These calculated values have been blurred a little, so none is exact

- Si2N2O [Cmc21], complex of B at a Si site and a missing O atom: approximate HSE06 E_B (neutral) 3.4 eV
- zinc-blende InP [F-43m], nearest-neighbor pair of a P vacancy and a vacant In site: approximate HSE06 (remark: v_In can rearrange into a lower defect) binding energy evaluated at the conduction band's bottom 1.65 eV